Throughout this document, values are a machine-learned model's estimates of what the named functional would produce, not calculations or measurements. Some random noise has been added.

When a complex of Pd occupying one Si site and N at an interstitial site at nearest-neighbour separation in SiGe, ordered as zinc blende (the real alloy is random) is treated with surrogate HSE06, the pair binding energy (neutral charge states, negative if unbound) is about 1.30 eV.
In this work, the bulk-to-interface segregation energy for the Mo_i defect at the boundary between Si(110) and a film of NiSi2 (remark: an idealized interface) at the surrogate r2SCAN level is -2.7 eV.
The surrogate HSE06 value of the association energy (energy released on pairing, with all species neutral) for monolayer MoS2 containing one In atom in place of a host Mo atom and a single Sb atom replacing Mo as nearest neighbours is about 0.98 eV.
With surrogate r2SCAN, the minimum segregation energy (interface minus semiconductor interior, at the most favourable site) for the Cl_i defect at the boundary between Si(110) and a film of ScGe (remark: an idealized interface) is about -3.6 eV.
The pair binding energy (neutral charge states, negative if unbound) obtained with surrogate HSE06 for the 1NN complex of Pd at a site normally held by Hf with a single Au interstitial in polar orthorhombic HfO2 is 3.5 eV.
Modelling an interface between Y2Au and Si(001) containing the B-on-Si substitution (remark: an idealized interface) with surrogate r2SCAN, one finds that the interfacial segregation energy (energy at the preferred interface site, taking the semiconductor interior as zero) is -1.49 eV.
The surrogate r2SCAN value of the relaxed work of adhesion for Sb(0001) on K2NiF4-type Sr2TiO4(001) with 6.7 atoms/nm² of Ti between them (remark: not checked against measurements) is 1.1 J/m².
Estimated binding energy (cost of moving the two defects far apart, all species neutral) for Cu occupying one Ge site and one Ta atom in an interstitial position on neighbouring sites in Ge (Fd-3m) (surrogate HSE06): 2.27 eV.
The predicted neutral-pair binding energy (positive when the pair is more stable than its separate neutral parts) for the Al_i defect in the first coordination shell of Au occupying one B site in cubic BN, using surrogate HSE06, is 4.6 eV.
Question: For La5Si3 (relaxed from COD 1531377) on Si(001) with a single Fe interstitial at the interface (remark: an idealized interface), what is the dopant segregation energy in surrogate r2SCAN? Answer: -2.23 eV.
